Surrogate-model predictions

| formula | method | remark | work of separation [J/m^2] |
|---|---|---|---|
| fcc Co(100) deposited on cubic CoSi2(111) | ML-r2SCAN+rVV10 | - | 3.93 |
| rhombohedral Bi(01-12) deposited on fergusonite GdNbO4(110) | ML-r2SCAN+rVV10 | this method failed a lab check: work of separation | 0.36 |
| Pb(001)–Ta-ended TaN(10−11) (tungsten carbide structure) interface | ML-r2SCAN+rVV10 | this method has passed no lab check, and failed one on pairs that react | 2.23 |
| cubic MgAg(100) deposited on rhombohedral MgAl2Se4(0001) | ML-r2SCAN+rVV10 | this method failed a lab check: work of separation | 0.37 |
| body-centered tetragonal In(110) deposited on cubic TiW(100) [bcc (100)] | ML-r2SCAN+rVV10 | - | 2.99 |
| bcc Mo(100) deposited on hexagonal YGa2(10-11) | ML-r2SCAN+rVV10 | - | 3.36 |
| fcc Rh(100) deposited on cubic V3Ge(110) | ML-r2SCAN+rVV10 | - | 6.4 |
| orthorhombic RuGa2(010) deposited on trigonal CaMg2Bi2(10-11) | ML-r2SCAN+rVV10 | - | 1.36 |
| tetragonal Hf2Ge(112) deposited on γ-AgI(111)B | ML-r2SCAN+rVV10 | this method failed a lab check: work of separation | 1.21 |
| rhombohedral Sb(0001) deposited on rhombohedral LaCuO2(11-20) | ML-r2SCAN+rVV10 | this method failed a lab check: work of separation | 0.41 |
| cubic LaPd3(111) deposited on fcc Pd(100) | ML-r2SCAN+rVV10 | - | 3.2 |
| fcc Pd(111) deposited on antiperovskite Sr3BiN(110) | ML-r2SCAN+rVV10 | this method failed a lab check: work of separation | 1.52 |